Surrogate-model predictions

With surrogate HSE06, we obtain for N replacing O paired with Zn replacing Y in bixbyite yttrium oxide (remark: shallow levels aren't counted) a (+5/+4) thermodynamic transition level above the valence band edge of 0.12 eV.

With ML-HSE06, we obtain for a Hf antisite on the O site paired with La replacing Hf in monoclinic hafnium oxide [P21/c, #14] an association energy (Hf_O^+2 + La_Hf^-1 ⇌ (Hf_O-La_Hf)^+1, positive means attraction) of 1.36 eV.

Calculations on Be replacing Si paired with P replacing Si in alpha-quartz silica with estimated HSE06 yield an association energy (Fermi energy at the valence band edge, positive means attraction) of 0.22 eV.

With estimated HSE06, we obtain for interstitial Ta diffusion in rhombohedral yttrium oxyfluoride [R-3m, #166] (q=+2) a migration barrier of 2.09 eV.